ML estimates:

Task: estimate the ML-HSE06 result for N on the Se site in monoclinic SbAs3Se6 (P21/m) (remark: further charges may be stable).
Answer: (-/0) defect level above the top of the valence band 0.00 eV

Q: What does ML-r²SCAN with HSE06's shift give for amorphous La60B40 oxynitride with 22% N (remark: a learned potential made the glass; this method failed a lab check)?
A: The predicted optical band gap (Tauc) is 4.06 eV.

Task: estimate the ML-r²SCAN+rVV10 with HSE06 band edges result for an orthorhombic FeAl3Si2(001)/rhombohedral RbDyS2(10-14) stack (remark: this method failed a lab check; 4f levels left out).
Answer: n-type Schottky barrier 0.54 eV

Q: What does ML-r²SCAN0 give for monoclinic Mg2Ge3O8 (C2/m)?
A: The high-frequency dielectric constant is 3.08.